Machine-learning estimates for real and hypothetical materials (not calculations).

[ML-r²SCAN+rVV10] germanium-arsenic-selenium-sulfur glass (24 at.% Ge, 29 at.% As, 21 at.% Se and 26 at.% S) (remark: a learned potential made the glass): formation energy = -0.11 eV/atom
[ML-r2SCAN] Pu2O2(NiN2) (P-3m1): hole mass = 3.9 m_e
[ML-r²SCAN+rVV10 with HSE06 band edges] film of Rb2TeCl6(111) [Fm-3m] on Nd2O3(0001) [P-3m1] (remark: 4f levels left out): valence offset (film less substrate) = -0.60 eV
[ML-RPBE] (0 1 0)-oriented Ga14AuAl surface (Cm): adsorption energy of H by RPBE = 0.19 eV
[ML-r²SCAN+rVV10] CuGe8Se8 (P2/c): shear modulus = 21.8 GPa
[ML-HSE06 + spin-orbit coupling] In0.3125Ga0.6875As/In0.5Ga0.5P on GaAs(001) (remark: this method failed a lab check): hole barrier from the first layer into the second = 0.60 eV
[ML-r2SCAN] Ti4MoAu3 (P4/mmm): predicted band gap = 0.00 eV
[ML-r²SCAN+rVV10] USe2I2 (C2/m): mean electron effective mass = 14.1 m_e
[ML-r²SCAN+rVV10] cobalt-silicon-carbon glass (31 at.% Co, 61 at.% Si and 8 at.% C, ρ = 2.000 g/cm³) (remark: a learned potential made the glass): formation energy = 0.14 eV/atom
[ML-r2SCAN] ZrGa8C7 (R3m), neutral Ga vacancy, gallium-rich environment: formation energy = 2.25 eV
[ML-HSE06 + spin-orbit coupling] In0.25Ga0.75As0.125P0.875/In0.5Al0.5As on AlAs0.875Sb0.125(001) (remark: this method failed a lab check): hole barrier from the first layer into the second = -0.08 eV
[ML-r2SCAN] RaPa2Ta2O11 (P1): bulk modulus = 120 GPa